Machine-learning estimates, not calculations

A complex of Ag replacing a Si atom and Ag replacing a Si atom in c-Si was studied in ML-predicted HSE06, where its pair binding energy (Ag_Si(0) + Ag_Si(0) → Ag_Si–Ag_Si(0)) equals 1.71 eV.